Compound	Functional	Remark	Effective work function (EWF) [eV]
Au$_{3}$Lu/ZrO$_{2}$ stack	ML-r2SCAN meta-GGA	a learned potential made the glass; this method failed a lab check	3.98
NbAu/Al$_{2}$O$_{3}$ stack	ML-r2SCAN meta-GGA	a learned potential made the glass; this method failed a lab check	4.45